Rh at infinite dilution in hexagonal titanium (Ti) (P6_3/mmc, #194) was studied in ML-r2SCAN, where its solution enthalpy referenced to the pure solute element equals -0.9 eV.
Within ML-r2SCAN with HSE06 band edges, the F self-interstitial in scheelite-type CaZnF4 (remark: further charges may be stable) is found to have an acceptor ionization energy (-/0) of 2.0 eV.
Within an ML model of a learned potential, amorphous As oxynitride with 11% N is found to have a volumetric mass density of 3.7 g/cm3.
Within an ML model of the study of a defect (r2SCAN, against HSE06's band edges), Te vacancy in Mn3Po2Te (Pmmn) (remark: further charges may be stable) is found to have a ΔH_f of the defect at E_F = E_VBM + E_g/2 in its most favorable growth limit of 2.1 eV.
Within ML-r2SCAN, the (20-1) surface of Y8MgC4 (C2/m) is found to have a WF of 3.7 eV.
orthorhombic Cu3WO5 (101) (Pma2, #28) was studied in ML-r2SCAN, where its WF equals 5.2 eV.
A neutral vacant Mn site in orthorhombic Li8MnP2S2 (Amm2, #38) (Mn-rich) was studied in ML-r2SCAN, where its energy of formation equals 1.9 eV.
Within ML-r2SCAN, Ru2Zn2P (P4/mbm) is found to have a plasma energy ħω_p of 3.9 eV.
monoclinic Re3I5Cl4 (P2_1/m, #11) was studied in ML-r2SCAN, where its modulus of rigidity equals 4.6 GPa.
Within ML-r2SCAN, tetragonal KHfON (I-4, #82) is found to have a bulk modulus K of 55 GPa.
trigonal Sc3SbP4Se12 (10-14) (P-3m1, #164) (from the bulk band edges) was studied in ML-HSE06, where its VBM depth below vacuum equals 5.8 eV.
LiMg2ZnInO5 (Cm) was studied in ML-HSE06, where its total (electronic + ionic) dielectric constant equals 10.
the β-Al0.75In0.5Ga0.75O3/β-Al1.25In0.5Ga0.25O3 heterojunction, (−201) orientation, at the in-plane lattice constant of β-Al1.5Ga0.5O3 was studied in an ML model of a dielectric-dependent hybrid + spin-orbit coupling (remark: this method failed a lab check), where its VBO (β-Al0.75In0.5Ga0.75O3 relative to β-Al1.25In0.5Ga0.25O3) equals 0.2 eV.
Within ML-r2SCAN+rVV10, amorphous Sb29Ga23Se48 (remark: a learned potential made the glass) is found to have a volumetric mass density of 5.2 g/cm3.
Within ML-r2SCAN, tetragonal YTi4Fe5 (P4/mmm, #123) is found to have a predicted band gap of 0.0 eV.
A vacant Mn site in tetragonal MgMnZn2Se4 (I-42m, #121) (in the growth environment that most promotes this defect) was studied in ML-r2SCAN+rVV10 with HSE06 band edges (remark: further charges may be stable), where its defect formation energy with E_F halfway between the VBM and CBM equals 1.1 eV.